amorphous Zr0.9Al0.1O1.95 on InP | ML-r2SCAN with hybrid band edges (remark: a learned potential made the glass; this method failed a lab check) | electron barrier 2.2 eV